Rough figures, taken from calculations and perturbed at random.

Evaluating the bulk-to-interface segregation energy ΔE_seg (GaAs bulk reference) for Sc in place of Al or Ga at the interface of Al0.25Ga0.75As on GaAs(001) (1.56×10¹⁴ per cm²) with approximate r2SCAN gives -0.05 eV.
Applied to H as an interstitial at the interface of Si0.75Ge0.25 on Si(001) (0.84×10¹⁴ per cm²) (remark: the alloy is an ordered stand-in), approximate r2SCAN gives the E_seg (from bulk Si) as about -0.10 eV.
For the bulk-to-interface segregation energy ΔE_seg (In₀.₅Al₀.₅As bulk reference) of Cu as an interstitial at the interface of In0.5Al0.5As on InP(001) (0.72×10¹⁴ per cm²), approximate r2SCAN yields about 0.0 eV.
The value we adopt for the approximate HSE06 bulk-to-interface segregation energy ΔE_seg (In₀.₅Al₀.₅P bulk reference) of Sc in place of Al, Ga or In at the interface of In0.5Al0.5P on In0.5Ga0.5P(001) (1.55×10¹⁴ per cm²) is 0.0 eV.
We report the approximate HSE06 bulk-to-interface segregation energy ΔE_seg (Si₀.₅Ge₀.₅ bulk reference) for substitutional Ga on Ge or Si sites at the Si₀.₅Ge₀.₅/Si(110) interface (1.19×10¹⁴ per cm²) (remark: the alloy is an ordered stand-in) as about 0.04 eV.
Here the bulk-to-interface segregation energy ΔE_seg (Al₀.₂₅Ga₀.₇₅As bulk reference) for interstitial Cu at the Al₀.₂₅Ga₀.₇₅As/GaAs(001) interface (1.56×10¹⁴ per cm²) is given by approximate HSE06 as 0.0 eV.
Entry for N in place of P at the interface of In0.5Al0.5P on In0.5Ga0.5P(001) (1.55×10¹⁴ per cm²): approximate HSE06 bulk-to-interface segregation energy ΔE_seg (In₀.₅Al₀.₅P bulk reference) = about 0.00 eV.
For reference, the approximate r2SCAN E_seg (from bulk Ge) for F_i at the Ge/Si(001) heterointerface (1.69×10¹⁴ per cm²) is about 0.0 eV.
The value we adopt for the approximate r2SCAN E_seg (from bulk Si) of aluminum occupying Ge or Si lattice sites at the interface of germanium on (111)-oriented silicon (1.95×10¹⁴ per cm²) is -0.6 eV.
In approximate r2SCAN, the E_seg (from bulk Si) associated with substitutional Be on Ge or Si sites at the Si/Si₀.₇₅Ge₀.₂₅(001) heterointerface (1.66×10¹⁴ per cm²) (remark: the alloy is an ordered stand-in) is about -0.3 eV.
If you need the bulk-to-interface segregation energy ΔE_seg (GaN bulk reference) for phosphorus substituted for nitrogen at the interface of AlN grown on GaN(0001) (0.71×10¹⁴ per cm²), approximate r2SCAN gives about 0.1 eV.
Applied to phosphorus substituted for nitrogen at the interface of Al₀.₂₅Ga₀.₇₅N grown on GaN(0001) (2.85×10¹⁴ per cm²), approximate HSE06 gives the bulk-to-interface segregation energy ΔE_seg (GaN bulk reference) as about -0.01 eV.
Approximate r2SCAN puts the bulk-to-interface segregation energy ΔE_seg (In₀.₅Al₀.₅As bulk reference) for Sc substituting for Al, Ga or In at the In₀.₅Al₀.₅As/In₀.₅Ga₀.₅As(001) interface (1.44×10¹⁴ per cm²) at 0.0 eV.
For a system consisting of Te substituting for As or P at the In₀.₅Ga₀.₅P/GaAs(001) interface (1.56×10¹⁴ per cm²), the approximate r2SCAN bulk-to-interface segregation energy ΔE_seg (In₀.₅Ga₀.₅P bulk reference) is about 0.02 eV.
What does approximate r2SCAN give for the E_seg (from bulk Ge) of Mg in place of Ge or Si at the interface of Ge on Si(001) (1.69×10¹⁴ per cm²)? about 0.09 eV.
